- Rh$_{2}$TcAs (P6$_{3}$/mmc, No. 194): ML-r2SCAN volume 14.4 Å³/atom
- CuGeCl$_{6}$ (C2/m, No. 12): ML-r2SCAN volume 24.2 Å³/atom
- SrAuF$_{6}$ (P$\bar{1}$, No. 2): ML-r²SCANh volume 13.6 Å³/atom
- FeMnO$_{2}$ (I$\bar{4}$2d, No. 122): ML-HSE06 volume 12.8 Å³/atom
- Ru$_{3}$Ti$_{3}$Sc$_{3}$La$_{6}$N$_{4}$ (P4/mmm, No. 123): ML-r2SCAN volume 19.6 Å³/atom
- LaPS$_{4}$ (I4$_{1}$/acd, No. 142): ML-HSE06 volume 25.5 Å³/atom
- HfNaKTeO$_{6}$ (F$\bar{4}$3m, No. 216): ML-r²SCAN+rVV10 volume 12.4 Å³/atom
- In$_{2}$Ti$_{3}$BAsP$_{2}$ (P1, No. 1): ML-PBEsol volume 17.0 Å³/atom